* PbHg3S4 (I-42m): ML-r²SCAN and HSE06 electronic permittivity 8.2
* Ag2HgSnS4 (I-42m), neutral vacancy on the Hg sublattice (VHg), under mercury-rich conditions: ML-r²SCAN+rVV10 defect formation energy 1.83 eV
* Tc3Ti on amorphous Al2O3 with 2 O/nm² between them: ML-DFT-r2SCAN (remark: a learned potential made the glass) unrelaxed work of separation 2.51 J/m²
* Y6RhP2S3 (C2/m), (001) surface: ML-DFT-r2SCAN work function 3.57 eV
* tetragonal Cu2ZnGeSe4(001) covered by tetragonal Ta2B(001): ML-r²SCAN+rVV10 with HSE06 band edges (remark: this method failed a lab check) electron barrier 0.33 eV
* TiN2Se6(100) [Fdd2] covered by orthorhombic VB(001): ML-r²SCAN+rVV10 with HSE06 band edges (remark: this method failed a lab check) electron barrier 0.66 eV
* Cs2HgSe2 (Ibam): ML-HSE06+D3 energy of formation -0.99 eV/atom
* HfMoZn4 (Pbam), (211) surface: ML-r²SCAN+rVV10 work function 4.32 eV
* non-crystalline Se75Ge20P5: ML-r²SCAN with HSE06's shift (remark: a learned potential made the glass; this method failed a lab check) estimated Tauc gap 1.72 eV
* MgAu2 (Fm-3m), (111) surface: ML-DFT-r2SCAN work function 4.35 eV
* CaMn2Bi2 (P2_1/m), Bi-on-Mn antisite defect (BiMn): ML-DD-RSH-CAM (remark: further charges may be stable) transition level above valence band (0/-1) 0.33 eV
* LuCoO4 (I4_122): ML-r²SCAN+U (remark: without LO-TO splitting) top optical phonon 797 cm-1
* Fe-doped Co at 450 K: ML-DFT-r2SCAN free energy of segregation to grain boundaries -0.16 eV
* Fe3Si deposited on ZnS(110): ML-r²SCAN with HSE06 band edges (remark: this method failed a lab check) electron barrier 1.36 eV
* Zn2Cr3Fe6SbO18 (I-4): ML-DFT-r2SCAN estimated band gap 0.97 eV
* non-crystalline B0.61Si0.39O0.74N0.63: ML-r²SCAN+rVV10 (remark: a learned potential made the glass) density 2.20 g/cm³
* FeAsS4 (P21/c): ML-r²SCAN+rVV10, with HSE06's ε∞ static permittivity 8.2
* cubic NaI(110)/SiHf(110) [F-43m]: ML-r²SCAN+rVV10 with HSE06 band edges valence offset (film less substrate) -2.31 eV
* non-crystalline SiO2-B2O3-Y2O3 (23.6 mol% B2O3 and 15.3 mol% Y2O3, balance SiO2): ML-r²SCAN+rVV10 (remark: a learned potential made the glass) density 2.94 g/cm³
* TlTiO(AsO4) (P42mc): ML-DFT-r2SCAN bulk modulus 65 GPa
* VNi9Sb2 (P4/mmm), (211) surface: ML-RPBE adsorption energy of O by RPBE -0.96 eV
* amorphous As21Sb38Te41: ML-r²SCAN+rVV10 (remark: a learned potential made the glass) formation energy 0.06 eV/atom
* hexagonal mercuric oxide: ML-r²SCAN+D4 shear modulus 15.5 GPa
* BaCa(SeO4)2 (R-3), Se and Ba on each other's sites, charge: 0: ML-DFT-r2SCAN energy to exchange two nearby atoms 5.65 eV
* BaCa5As4 (R3): ML-r²SCAN+rVV10 energy of formation -1.34 eV/atom
* Bi2S3O10 (C2/c), substitutional Al on the Bi site: an ML model of the study of a defect (r²SCAN, against HSE06's band edges) (remark: further charges may be stable) defect's formation energy in mid-gap, under the growth that favours it 1.85 eV
* non-crystalline As46Se35La19: ML-DFT-r2SCAN (remark: a learned potential made the glass) static dielectric constant 19.6
* In0.1875Al0.1875Ga0.625Sb/GaAs0.1875Sb0.8125 heterostructure, pseudomorphic on InP(001): ML-HSE06 + spin-orbit coupling (remark: this method failed a lab check) hole barrier from the first layer into the second 0.15 eV
* monolayer PtSe2 on ZrTe2: ML-r²SCAN+rVV10 unrelaxed work of separation 0.26 J/m²
* Si4Ge4Cl8O7 (Pmm2): ML-r²SCAN+rVV10 shear modulus 10.2 GPa
* NbC(110)/CuZn(110) interface: ML-r²SCAN+rVV10 (remark: this method failed a lab check) work of separation 3.26 J/m²
* cubic SrS(100)/cubic RbF(100): ML-r²SCAN+rVV10 (remark: this method failed a lab check) work of separation 0.44 J/m²